ML-r2SCAN+rVV10 predicts that the potassium chromium sulfide KCr3S5 (No. 12) has a me* of 2.31 m_e.

ML-r²SCAN predicts that BaSr3Si4Pb4O16 (Cm) has a me* of 0.94 m_e.